Surrogate-model predictions

With ML-predicted HSE06, we obtain for the oxygen vacancy next to a Ni_i interstitial in monoclinic HfO2 (space group P21/c) (remark: shallow levels aren't counted) a +4/+3 thermodynamic level (from VBM) of 1.65 eV.